Q: What does ML-r2SCAN+rVV10 with HSE06 band edges give for Ir(001) on BaO(110) (rock salt structure)?
A: The electron barrier is 1.04 eV.

Q: What does ML-r2SCAN+rVV10 with HSE06 band edges give for Cu(111) on a MgF₂(100) (rutile structure) substrate?
A: The electron barrier is 2.81 eV.

Q: What does ML-r2SCAN+rVV10 with HSE06 band edges give for Ag(001) on an YF₃(001) (β-YF3 structure) substrate?
A: The electron barrier is 4.27 eV.

Q: What does ML-r2SCAN+rVV10 with HSE06 band edges give for Sb(0001) on a ZrO₂(100) (polar orthorhombic hafnia structure) substrate?
A: The electron barrier is 1.74 eV.